Machine-learning estimates, not calculations

According to ML-predicted r2SCAN+rVV10, NbSe3(001)/Hf3Ge2(110) has an interface separation energy of 2.71 J m-2.

At the ML-predicted r2SCAN+rVV10 level, CaZrO3(001)/CdSnP2(110) shows an interface separation energy of 1.26 J m-2.